FeScO3 (No. 62) was studied in ML-r2SCAN+U (remark: without LO-TO splitting), where its maximum zone-center phonon frequency (no LO-TO splitting) equals 678 cm⁻¹.
Within ML-DFT-r2SCAN, Hf5Mg2O12 (No. 1) (remark: without LO-TO splitting) is found to have a maximum zone-center phonon frequency (no LO-TO splitting) of 755 cm⁻¹.
BeC2O5 (Pnma) was studied in ML-DFT-r2SCAN (remark: without LO-TO splitting), where its maximum zone-center phonon frequency (no LO-TO splitting) equals 1827 cm⁻¹.
strontium orthosilicate (Sr2SiO4) (No. 139) was studied in ML-DFT-r2SCAN (remark: without LO-TO splitting), where its maximum zone-center phonon frequency (no LO-TO splitting) equals 673 cm⁻¹.
Sn4Al6Sb5Te20 (No. 6) was studied in ML-DFT-r2SCAN (remark: without LO-TO splitting), where its maximum zone-center phonon frequency (no LO-TO splitting) equals 345 cm⁻¹.
Ca2Pd2HfMg (No. 122) was studied in ML-DFT-r2SCAN (remark: without LO-TO splitting), where its maximum zone-center phonon frequency (no LO-TO splitting) equals 251 cm⁻¹.
Within ML-r2SCAN+rVV10, BaCuGaP2 (C2/m) (remark: without LO-TO splitting) is found to have a maximum zone-center phonon frequency (no LO-TO splitting) of 341 cm⁻¹.
Within ML-DFT-r2SCAN, Y15WO32 (No. 8) (remark: without LO-TO splitting) is found to have a maximum zone-center phonon frequency (no LO-TO splitting) of 879 cm⁻¹.
HfTiIn3FeO10 (P21/c) was studied in ML-r2SCAN+U (remark: without LO-TO splitting), where its maximum zone-center phonon frequency (no LO-TO splitting) equals 755 cm⁻¹.
CaNa4P6O18 (No. 15) was studied in ML-DFT-r2SCAN (remark: without LO-TO splitting), where its maximum zone-center phonon frequency (no LO-TO splitting) equals 1324 cm⁻¹.
Within ML-DFT-r2SCAN, AuGe2O6B (No. 15) (remark: without LO-TO splitting) is found to have a maximum zone-center phonon frequency (no LO-TO splitting) of 1303 cm⁻¹.
Al7Ag2In3 (No. 166) was studied in ML-DFT-r2SCAN (remark: without LO-TO splitting), where its maximum zone-center phonon frequency (no LO-TO splitting) equals 342 cm⁻¹.
AlZr7Hf12Si2N5 (No. 8) was studied in ML-DFT-r2SCAN (remark: without LO-TO splitting), where its maximum zone-center phonon frequency (no LO-TO splitting) equals 541 cm⁻¹.
Within ML-DFT-r2SCAN, Tb5O4(SeO3)2Cl3 (C2/m) (remark: without LO-TO splitting) is found to have a maximum zone-center phonon frequency (no LO-TO splitting) of 904 cm⁻¹.
Within ML-DFT-r2SCAN, MnSr2H6 (No. 225) (remark: without LO-TO splitting) is found to have a maximum zone-center phonon frequency (no LO-TO splitting) of 1618 cm⁻¹.
Fe2GeS4 (Pnma) was studied in ML-DFT-r2SCAN (remark: without LO-TO splitting), where its maximum zone-center phonon frequency (no LO-TO splitting) equals 402 cm⁻¹.
TiFeLaSrS6 (No. 7) was studied in ML-r2SCAN+U (remark: without LO-TO splitting), where its maximum zone-center phonon frequency (no LO-TO splitting) equals 389 cm⁻¹.
Within ML-DFT-r2SCAN, barium metaniobate (BaNb2O6) (No. 162) (remark: without LO-TO splitting) is found to have a maximum zone-center phonon frequency (no LO-TO splitting) of 733 cm⁻¹.
manganese(III) oxychloride (MnOCl) (No. 59) was studied in ML-r2SCAN+U+rVV10 (remark: without LO-TO splitting), where its maximum zone-center phonon frequency (no LO-TO splitting) equals 623 cm⁻¹.
Within ML-DFT-r2SCAN, Hf2OS3 (No. 11) (remark: without LO-TO splitting) is found to have a maximum zone-center phonon frequency (no LO-TO splitting) of 568 cm⁻¹.
holmium aluminum garnet (Al5Ho3O12) was studied in ML-DFT-r2SCAN (remark: without LO-TO splitting), where its maximum zone-center phonon frequency (no LO-TO splitting) equals 868 cm⁻¹.
Within ML-r2SCAN+rVV10, Zr2Te3S3 (No. 6) (remark: without LO-TO splitting) is found to have a maximum zone-center phonon frequency (no LO-TO splitting) of 418 cm⁻¹.
Within ML-DFT-r2SCAN, LaCo6Ga6 (Immm) (remark: without LO-TO splitting) is found to have a maximum zone-center phonon frequency (no LO-TO splitting) of 273 cm⁻¹.
LiCu3TiSe4 (P2) was studied in ML-DFT-r2SCAN (remark: without LO-TO splitting), where its maximum zone-center phonon frequency (no LO-TO splitting) equals 399 cm⁻¹.